Approximate values from a learned model (not calculations)

[ML-r²SCAN] orthorhombic Au₂IrNd (Cmcm) (remark: 4f levels left out): predicted electronic band gap = 0.00 eV
[ML-r²SCAN] tetragonal Sm₂SbSi₆N₁₁ (P4bm), Sm/Si site exchange, charge: 0: formation energy of a pair of neighbouring anti-site defects = 4.75 eV
[ML-r²SCAN] cubic tin (Fd3̄m), dilute Sc dopant: ΔH_sol (elemental solute reference) = 0.49 eV
[ML-r2SCAN with HSE06's shift] amorphous Si3Se71Ag26 (remark: a learned potential made the glass; this method failed a lab check): predicted optical gap E_opt from Tauc extrapolation = 0.75 eV
[ML-r2SCAN+rVV10] monolayer PdSe₂ contacted by NiAl(110): unrelaxed work of separation W_sep = 2.63 J m⁻²
[ML-HSE06] tetragonal InCsTe₂ (I4/mcm): electronic dielectric constant = 5.99
[an ML model of a learned potential] Si-Ta-O-N glass (cation ratio Si:Ta = 58:42, N/(N+O) = 0.29): density = 4.76 g/cm3
[ML-HSE06] rhombohedral Ta₈Ag₇NaO₂₄ (R3): predicted electronic band gap = 3.64 eV
[an ML model of a dielectric-dependent hybrid with spin–orbit coupling] KTaO₃/YLuO₃ heterostructure, (001) orientation, at the in-plane lattice constant of GdScO₃ (remark: this method failed a lab check): hole barrier from KTaO₃ into YLuO₃ = -0.49 eV
[ML-HSE06 with spin-orbit coupling where it matters, averaged at 300 K, over all directions] orthorhombic Na₆GeI₈ (Fmm2), carriers: holes: direction-averaged hole mass from HSE06 = 1.56 m₀
[ML-r2SCAN+rVV10] Cr(110) in contact with CaO(110) (rock salt type) (remark: this method failed a lab check): interfacial work of separation = 2.07 J m⁻²
[ML-HSE06 with spin–orbit coupling] Zn0.5Mg0.5S0.625Se0.375/Ge on GaAs(001) (remark: this method failed a lab check): hole barrier from Zn₀.₅Mg₀.₅S₀.₆₂₅Se₀.₃₇₅ into Ge = -2.22 eV
[ML-r2SCAN+rVV10] tetragonal Al₃CaSr₃GeSb₇ (P4/nmm): enthalpy of formation = -0.68 eV atom⁻¹
[ML-PBEsol] BaAlSn4 (Cmcm): enthalpy of formation = -0.26 eV atom⁻¹
[ML-r2SCAN+rVV10 with HSE06 band edges] CaTe(100) [Fm3̄m]/LiH(100) [Fm3̄m]: hole barrier from CaTe into LiH = 1.00 eV
[ML-r²SCAN] rhombohedral Pt₉La₂Ba (R3̄m): bulk modulus B = 157 GPa
[an ML model of a dielectric-dependent hybrid with spin–orbit coupling] Ag₀.₅K₀.₅TaO₃/BiScO₃ heterostructure, (001) orientation, at the in-plane lattice constant of SrZrO₃ (remark: this method failed a lab check): hole barrier from K₀.₅Ag₀.₅TaO₃ into BiScO₃ = -0.35 eV
[ML-r²SCAN] trigonal Cu₂BiAl₃ (P3̄m1), (0001) facet: CH₃ adsorption energy (r2SCAN) = 0.99 eV
[ML-HSE06 with spin–orbit coupling] Al₀.₀₆₂₅Ga₀.₉₃₇₅As₀.₄₃₇₅P₀.₅₆₂₅/Al₀.₃₁₂₅Ga₀.₆₈₇₅As₀.₁₈₇₅P₀.₈₁₂₅ heterostructure, (001) orientation, at the in-plane lattice constant of InP (remark: this method failed a lab check): hole barrier from Al₀.₀₆₂₅Ga₀.₉₃₇₅As₀.₄₃₇₅P₀.₅₆₂₅ into Al₀.₃₁₂₅Ga₀.₆₈₇₅As₀.₁₈₇₅P₀.₈₁₂₅ = 0.19 eV
[ML-r2SCAN+rVV10 with HSE06 band edges] Pd(001) in contact with LaGaO₃(100) (orthorhombic perovskite type): electron injection barrier = 2.60 eV
[ML-r²SCAN] Cr3SnS8 (C2), (11-1) surface: surface formation energy = 0.32 J m⁻²
[ML-HSE06 with spin–orbit coupling] InP₀.₀₆₂₅As₀.₉₃₇₅/In₀.₃₁₂₅Al₀.₆₈₇₅As₀.₅Sb₀.₅ heterostructure, (001) orientation, at the in-plane lattice constant of GaSb (remark: this method failed a lab check): hole barrier from InAs₀.₉₃₇₅P₀.₀₆₂₅ into In₀.₃₁₂₅Al₀.₆₈₇₅As₀.₅Sb₀.₅ = -0.11 eV
[ML-r2SCAN+rVV10 with HSE06 band edges] BaB₂Se₆(001) [Cmce]/YCuO₂(112̄2) [P6₃/mmc], fit 2: hole barrier from BaB₂Se₆ into YCuO₂ = -0.18 eV
[ML-r²SCAN] tetragonal GaBe₂Cu₂ (P4/mbm), (100) facet: E_vac − E_F = 4.64 eV